Estimated by a model fitted to DFT

We ran surrogate HSE06 hybrid DFT on Mg on Zr's site next to interstitial N in HfZrO4 (Pc) (an ordered alloy) and found that its binding energy (positive if they attract) (Mg_Zr(-2) + N_i(+1) → Mg_Zr–N_i(-1)) is 0.94 eV.
When Hf-site Mo neighboring Hf-site Mo in monoclinic hafnia (P2$_{1}$/c, #14) is calculated with estimated HSE06 hybrid DFT, the binding energy (positive if they attract) (between neutral defects) is 0.1 eV.
When a Ga-site vacancy neighboring Ga-site Hf in wurtzite gallium nitride (P6$_{3}$mc, #186) is calculated with ML-estimated HSE06 hybrid DFT (remark: shallow levels aren't counted), the transition level above valence band (+1/0) is 0.79 eV.
When Ga on Mg's site next to P on Mg's site in MgO (Fm-3m) is calculated with ML-estimated HSE06 hybrid DFT, the binding energy (positive if they attract) (Fermi level at the valence band's top) is -0.73 eV.
When Zn-site Ta neighboring In-site Hf in IGZO (P2/m, #10) (long-range-ordered alloy) is calculated with ML-HSE06 hybrid DFT, the binding energy (positive if they attract) (Hf_In(+1) + Ta_Zn(+2) → Hf_In–Ta_Zn(+3)) is -0.36 eV.
When Lu migration by the interstitial mechanism in ZrO2 (P21/c) (monoclinic, charge +3) is calculated with surrogate HSE06 hybrid DFT, the migration barrier is 2.13 eV.
When Si-site Zn neighboring O-site S in low quartz (silica) is calculated with ML-estimated HSE06 hybrid DFT, the binding energy (positive if they attract) (S_O(+1) + Zn_Si(0) → S_O–Zn_Si(+1)) is 4.78 eV.
We ran ML-estimated HSE06 hybrid DFT on a Be interstitial neighboring Ga-site Al in beta-gallium(III) oxide (C2/m, #12) and found that its binding energy (positive if they attract) (Fermi level at mid-gap) is 0.02 eV.
When W-site Lu neighboring W-site B in 2H-tungsten diselenide is calculated with ML-predicted HSE06 hybrid DFT (remark: shallow levels aren't counted), the transition level above valence band (-2/-3) is 1.22 eV.
We ran ML-HSE06 hybrid DFT on Mn on Y's site next to O on Y's site in cubic Y2O3 (Ia-3) and found that its binding energy (positive if they attract) (Mn_Y(-1) + O_Y(-4) → Mn_Y–O_Y(-5)) is -0.37 eV.
When Sb at a substitutional site neighboring Ag at a substitutional site in diamond cubic silicon (Fd$\bar{3}$m, #227) is calculated with surrogate HSE06 hybrid DFT, the binding energy (positive if they attract) (Ag_Si(0) + Sb_Si(+1) → Ag_Si–Sb_Si(+1)) is 0.32 eV.
We ran ML-r2SCAN meta-GGA on Co hopping between interstitial positions in zinc-blende ZnS (F$\bar{4}$3m, #216) (1- charge state) and found that its migration barrier is 0.74 eV.
When Te hopping between interstitial positions in rutile tin dioxide (P4$_{2}$/mnm, #136) (6+ charge state) is calculated with ML-estimated HSE06 hybrid DFT, the migration barrier is 2 eV.
We ran ML-predicted r2SCAN meta-GGA on diffusion of Ge-site Ca via Ge vacancies in rutile germania (P4$_{2}$/mnm, #136) (6- charge state) and found that its migration barrier is 2.49 eV.
We ran ML-HSE06 hybrid DFT on S migration by the vacancy mechanism in ZnSe (F-43m) (zinc-blende, on Se's site, paired with a vacancy of Se, charge +2) and found that its migration barrier is 1.53 eV.
We ran ML-estimated HSE06 hybrid DFT on a H interstitial neighboring N-site Ga in h-boron nitride (P6$_{3}$/mmc, #194) and found that its binding energy (positive if they attract) (between neutral defects) is 2.98 eV.